Estimated by a model fitted to DFT

{"compound": "orthorhombic barium hydride (100)/cubic sodium chloride (100)", "method": "ML-estimated r2SCAN+rVV10", "ideal work of separation (W_sep) [J/m2]": 0.69}